Properties predicted by machine learning for possibly hypothetical materials

formula & space group & theory & remark & result \\
\hline
amorphous Sn$_{0.46}$In$_{0.35}$Zr$_{0.19}$O$_{1.82}$ & - & ML-r2SCAN+rVV10 & a learned potential made the glass & E-modulus 122 GPa \\
Ba4LaFeTi4O15 & Cmmm & ML-HSE06 & - & high-frequency dielectric constant 5.29 \\
ZnO(0001) contacted by LaS & - & ML-r2SCAN with HSE06 band edges & this method failed a lab check & electron Schottky barrier -0.47 eV \\
amorphous In$_{0.68}$Ge$_{0.27}$Ga$_{0.05}$O$_{1.64}$ & - & ML-r2SCAN+rVV10 & a learned potential made the glass & dens. 6.18 g/cm³ \\